crystal & space group & functional & electronic DOS at the Fermi energy [per eV per atom] \\
\hline
Zn2Pt3 & R-3m, no. 166 & ML-DFT-r2SCAN & 0.356 \\